# Machine-learning estimates for real and hypothetical materials

[ML-r2SCAN] Cu3Ge2Ir3 in P3m1: Debye temperature of the mean phonon frequency = 287 K
[ML-r2SCAN] tetragonal NbP2Sc in I41/amd: permittivity at 633 nm (ε1) = 2.4
[ML-r2SCAN] TiV2C in P4/nmm: wavelength (dip in reflectance) = 479 nm
[ML-r2SCAN with HSE06 band edges] orthorhombic CaGa4S7 in Pmn21, vacant Ga site, in the growth that favours it most (remark: further charges may be stable): formation energy with Fermi level at valence band top (charge +2) = 0.24 eV